Output of a DFT surrogate for materials that may not exist.

Within ML-DFT (r2SCAN), the Ca<sub>2</sub>RhB<sub>10</sub>(1 3 0) surface in #55 is found to have an E<sub>surf</sub> of 2.00 J/m2. Within ML-DFT (r2SCAN), the Ba<sub>5</sub>Mn<sub>2</sub>Ga<sub>2</sub>O<sub>5</sub>(1 1 0) surface in #123 is found to have an E<sub>surf</sub> of 0.59 J/m2. the La<sub>3</sub>BiC(3 1 0) surface in #221 was studied in ML-DFT (r2SCAN), where its E<sub>surf</sub> equals 0.76 J/m2. Within ML-DFT (PBEsol), the (001) surface of La3Ga2Al4 in C2/m is found to have an E<sub>surf</sub> of 1.13 J/m2. the RbYPo<sub>2</sub>(0001) surface in #194 was studied in ML-r²SCAN+rVV10, where its E<sub>surf</sub> equals 0.48 J/m2. Within ML-DFT (r2SCAN), the Cu<sub>2</sub>AgZn<sub>2</sub>Al<sub>2</sub>(1 0 3) surface in #12 is found to have an E<sub>surf</sub> of 1.03 J/m2. Within ML-r²SCAN+rVV10, the (10-10) surface of CaAl5 in P6/mmm is found to have an E<sub>surf</sub> of 1.00 J/m2. the Si<sub>2</sub>Al<sub>2</sub>C<sub>3</sub>O(01-12) surface in #164 was studied in ML-DFT (r2SCAN), where its E<sub>surf</sub> equals 2.35 J/m2. Within ML-DFT (r2SCAN), the (211) surface of CrF3 in P4/nmm is found to have an E<sub>surf</sub> of 0.93 J/m2. the Nb<sub>3</sub>C(01-15) surface in #166 was studied in ML-DFT (PBEsol), where its E<sub>surf</sub> equals 2.49 J/m2. The (001) surface of CoWO3(SeO4) in Pmmn was studied in ML-DFT (r2SCAN), where its E<sub>surf</sub> equals 0.30 J/m2. Within ML-DFT (r2SCAN), the MnGeO<sub>4</sub>(1 1 1) surface in #84 is found to have an E<sub>surf</sub> of 1.13 J/m2. The (111) surface of Zr6RuTl in Pm-3 was studied in ML-DFT (r2SCAN), where its E<sub>surf</sub> equals 1.63 J/m2. Within ML-r²SCAN+rVV10, the Be<sub>4</sub>HfN<sub>4</sub>(1 0 1) surface in #13 is found to have an E<sub>surf</sub> of 1.55 J/m2. Within ML-DFT (PBEsol), the ZnGa<sub>2</sub>SiN<sub>4</sub>(1 0 3) surface in #121 is found to have an E<sub>surf</sub> of 2.51 J/m2. the TlNiUTe<sub>3</sub>(1 1 1) surface in #63 was studied in ML-r²SCAN+rVV10, where its E<sub>surf</sub> equals 0.44 J/m2. the Sr<sub>2</sub>TiAlGa(01-18) surface in #166 was studied in ML-DFT (r2SCAN), where its E<sub>surf</sub> equals 0.68 J/m2. The (100) surface of Si2O(BO3)2 in Im-3 was studied in ML-DFT (r2SCAN), where its E<sub>surf</sub> equals 0.75 J/m2. the Bi<sub>12</sub>TaO<sub>20</sub>(1 0 0) surface in #197 was studied in ML-r²SCAN+rVV10, where its E<sub>surf</sub> equals 0.55 J/m2. the MgTl<sub>2</sub>ZnSe<sub>2</sub>S(1 1 0) surface in #2 was studied in ML-DFT (r2SCAN), where its E<sub>surf</sub> equals 0.16 J/m2. Within ML-DFT (r2SCAN), the Hf<sub>2</sub>Ga<sub>4</sub>H<sub>3</sub>(0001) surface in #191 is found to have an E<sub>surf</sub> of 0.66 J/m2. The (011) surface of C7H7NO in P21/c was studied in ML-DFT (r2SCAN), where its E<sub>surf</sub> equals 0.09 J/m2. the Al<sub>3</sub>In<sub>3</sub>Ga<sub>8</sub>B<sub>4</sub>(10-11) surface in #147 was studied in ML-DFT (r2SCAN), where its E<sub>surf</sub> equals 0.70 J/m2. Within ML-DFT (r2SCAN), the CoAl<sub>3</sub>(01-12) surface in #146 is found to have an E<sub>surf</sub> of 1.68 J/m2. the WRhIr(0 1 0) surface in #11 was studied in ML-DFT (r2SCAN), where its E<sub>surf</sub> equals 2.85 J/m2. Within ML-r²SCAN+rVV10, the GdAuS<sub>2</sub>(10-17) surface in #166 is found to have an E<sub>surf</sub> of 0.61 J/m2. Within ML-DFT (r2SCAN), the (310) surface of Tb4Y6Te15 in C2/m is found to have an E<sub>surf</sub> of 0.41 J/m2. the LaCeSc<sub>2</sub>Al<sub>12</sub>(0 1 0) surface in #8 was studied in ML-r²SCAN+rVV10, where its E<sub>surf</sub> equals 1.38 J/m2. Within ML-r²SCAN+rVV10, the Cs<sub>2</sub>RbTlF<sub>6</sub>(2 1 0) surface in #225 is found to have an E<sub>surf</sub> of 0.43 J/m2. Within ML-DFT (r2SCAN), the (100) surface of Ti5Zr5Ga6 in Amm2 is found to have an E<sub>surf</sub> of 1.90 J/m2. the TiTaW(0001) surface in #156 was studied in ML-DFT (r2SCAN), where its E<sub>surf</sub> equals 2.73 J/m2. Within ML-r²SCAN+rVV10, the Y<sub>2</sub>As(1 1 0) surface in #139 is found to have an E<sub>surf</sub> of 1.09 J/m2.